Estimates, from a fitted model

Columns: ML-estimated atomic volume [Å³]; ML-estimated energy of formation [eV/at.]
Nb2Al5H8Br8O5: 19.5 -1.44
K2NaVBr6: 30 -1.65
BaDy₂Se₄: 28 -2.21
RhTaP: 13.9 -0.84
Ca₃Y₂Cu₂PtO₁₀: 12.5 -2.52
NaCoCl₃ (Pm3̄m): 22 -1.46
Y₂CrO₆: 12.7 -3.00
V₂K₂SiMn₃O₁₁: 13.7 -2.46
Y₈Ni₅C₁₂: 13.5 -0.46
K₂Cr₂SrS₈: 25 -1.08
Ta₃Mg₀.₁Ga₁.₉: 16.7 -0.28
Pr₃LuH₇S₂: 13.9 -1.17
EuMgB₅O₁₀: 9.1 -2.94
Si₈H₁₂ClBrO₂: 15.8 -0.38
KScBV₂HO₉: 13.0 -2.61
CoIr₂S₄: 16.6 -0.49
AlSnC2I6Br3: 37 -0.26
TbAl₄Sn: 21 -0.35
Fe2NF: 10.6 -0.94
LiCrF₆: 12.0 -2.56
Mg₀.₁Cd₀.₉O: 13.5 -1.47
Yb₃In₃AgSn₂ (P6̄2m): 25 -0.57
Cd₃Ni: 17.8 -0.05
C6H4O5AsW: 12.4 -0.57